Approximate values from a learned model for real and hypothetical materials (not first-principles results):

MgZn2WO6 [R3] by ML-r2SCAN => estimated band gap 3.1 eV